These calculated values have been blurred a little, so none is exact

formula & space group & case & functional & result \\
\hline
alpha-alumina & - & Hf_Al–O_i center & approximate HSE & binding energy for (Hf_Al-O_i)^{+} formed from Hf_Al^{+} + O_i^{0} (> 0 is attractive) 0.36 eV \\
monoclinic HfO2 & P21/c & Mg on Hf's site next to S on O's site & approximate HSE & binding energy for (Mg_Hf-S_O)^{0} formed from Mg_Hf^{2-} + S_O^{2+} (> 0 is attractive) 2.28 eV \\